monoclinic CaMg2Ge2O7 (P2_1), temperature: 300 by ML-r²SCAN -> mean κ_lat at room temperature with no phonon–isotope scattering (r2SCAN phonon BTE) 2.26 W/(m K)
HgMg2SeS2 (Cmc21) by ML-HSE -> ion-clamped dielectric constant 4.86
orthorhombic zinc antimonate (Pbcn), Sb–Zn antisite pair, charge: 0 by ML-r²SCAN -> formation energy of a close antisite pair 1.47 eV
monoclinic Ga4TiO8 (C2/m), Nb(Ti) center by ML-HSE (remark: further charges may be stable) -> (+/0) level relative to the valence band maximum 3.49 eV
monolayer Bi2Te3 on Ru(0001) by ML-r²SCAN+rVV10 -> energy per unit area to separate the interface into unrelaxed slabs 1.90 J m-2
a-Cu–Ba–B (50 at.% Cu, 28 at.% Ba and 22 at.% B) by ML-r²SCAN (remark: a learned potential made the glass) -> mass per unit volume 5.60 g/cm^3
melt-quenched amorphous Zn-Sn-In-O (cation ratio Zn:Sn:In = 79:15:6) by ML-r²SCAN+rVV10 (remark: a learned potential made the glass) -> modulus of elasticity in tension 102 GPa
Cmc21 Si2N2O(110) on I4/mmm Bi2O2Se(103) by ML-r²SCAN+rVV10 with HSE06 band edges -> VBO (Si2N2O relative to Bi2O2Se) -1.10 eV
cubic Li2NiSn(100) slab (F-43m) by ML-GGA-PBEsol -> vacuum work function 3.35 eV
monoclinic CsRbMoSeS2(100) slab (C2/m) by ML-r²SCAN+rVV10 -> valence band maximum below the vacuum level 3.42 eV
bilayer (IO)2TeO4 by ML-r²SCAN+rVV10 (remark: this method failed a lab check) -> separation energy per unit area 0.481 J m-2
Sr3Co (Cmcm) by ML-r²SCAN+rVV10 -> incompressibility 16.8 GPa
hexagonal Y3MgVS7(11-21) slab (P6_3), from the bulk band edges by ML-HSE -> valence band maximum below the vacuum level 5.71 eV
trigonal Au2SbSe3(11-20) slab (P-3m1) by ML-r²SCAN+rVV10 -> γ_surf 0.40 J m-2
β-Al0.75In0.5Ga0.75O3/β-Ga2O3 on β-Al0.5In0.5GaO3(010) by an ML model of a dielectric-dependent hybrid + spin-orbit coupling (remark: this method failed a lab check) -> VBO (β-Al0.75In0.5Ga0.75O3 relative to β-Ga2O3) -0.03 eV
tetragonal Hf2Co2SbAs (I-42d) by ML-r²SCAN -> formation energy -0.74 eV per atom